Ba2MgN4W [Cmc21] by ML-DFT-r2SCAN -> below-bandgap Fresnel reflectance 0.156
BiBr3MnSb2Sr2Te6 [C2/m] by ML-DFT-HSE06 -> below-bandgap Fresnel reflectance 0.267
Zn2(VS3)(SH) [R3] by ML-DFT-HSE06 -> below-bandgap Fresnel reflectance 0.162
BaSrMgP2 [Cmc21] by ML-DFT-HSE06 -> below-bandgap Fresnel reflectance 0.203
Na2S2O7 [Imma] by ML-DFT-r2SCAN -> below-bandgap Fresnel reflectance 0.0395
LiCa7Ge2PO6 [P61] by ML-DFT-r2SCAN -> below-bandgap Fresnel reflectance 0.185
Cl6GeNa2 [Fm-3m] by ML-r2SCAN and r2SCAN+rVV10 -> below-bandgap Fresnel reflectance 0.0662
BeK2MnPd3Se6 [Pmc21] by ML-DFT-r2SCAN -> below-bandgap Fresnel reflectance 0.239
Ba2Cu2Se5Ti [C2/m] by ML-r2SCAN and r2SCAN+rVV10 -> below-bandgap Fresnel reflectance 0.287
AgHfKO3 [C2/c] by ML-DFT-HSE06 -> below-bandgap Fresnel reflectance 0.094
BaSnGeO5 [C2/c] by ML-DFT-HSE06 -> below-bandgap Fresnel reflectance 0.089
O16SV3Y5 [Cm] by ML-r2SCAN and r2SCAN+rVV10 -> below-bandgap Fresnel reflectance 0.113
Ba2LaO12Ru2Sn2Y [I-4m2] by ML-DFT-HSE06 -> below-bandgap Fresnel reflectance 0.150
MgMo2O7 [P21] by ML-DFT-HSE06 -> below-bandgap Fresnel reflectance 0.0637
CsFeMoO5 [P3121] by ML-DFT-HSE06 -> below-bandgap Fresnel reflectance 0.074
GeINaO6 [Cmmm] by ML-DFT-r2SCAN -> below-bandgap Fresnel reflectance 0.077
Ba3F10Np [Cmcm] by ML-DFT-HSE06 -> below-bandgap Fresnel reflectance 0.0452
AgF6GaMg [P-31c] by ML-DFT-HSE06 -> below-bandgap Fresnel reflectance 0.0347
BaMgMnO3 [Cmcm] by ML-r2SCAN+rVV10 and PBEsol+U -> below-bandgap Fresnel reflectance 0.126
Na2O3S [P21/c] by ML-DFT-r2SCAN -> below-bandgap Fresnel reflectance 0.0488
KMgSb [P4/nmm] by ML-DFT-HSE06 -> below-bandgap Fresnel reflectance 0.192
Hf15Nb2SnO37 [P222] by ML-DFT-HSE06 -> below-bandgap Fresnel reflectance 0.132
InNaSe3Sr [P21/m] by ML-DFT-HSE06 -> below-bandgap Fresnel reflectance 0.160
Cr3CuP2Te2 [P-4m2] by ML-DFT-r2SCAN -> below-bandgap Fresnel reflectance 0.365
beta-BaHfO8P2 by ML-DFT-HSE06 -> below-bandgap Fresnel reflectance 0.0611
FeGeAsO6 [P42nm] by ML-r2SCAN+U and HSE06 -> below-bandgap Fresnel reflectance 0.131
ScGeO4 [P21/c] by ML-DFT-HSE06 -> below-bandgap Fresnel reflectance 0.108
Sr2ThSe2S2 [P21/m] by ML-DFT-HSE06 -> below-bandgap Fresnel reflectance 0.148
Ra3Sr4O7 [Immm] by ML-DFT-HSE06 -> below-bandgap Fresnel reflectance 0.096
RbAcZnSe3 [Cmcm] by ML-r2SCAN and r2SCAN+rVV10 -> below-bandgap Fresnel reflectance 0.138
RaSnTeO6 [P-31c] by ML-DFT-r2SCAN -> below-bandgap Fresnel reflectance 0.082
As8Ge2LaLiSi3 [I4122] by ML-r2SCAN and r2SCAN+rVV10 -> below-bandgap Fresnel reflectance 0.314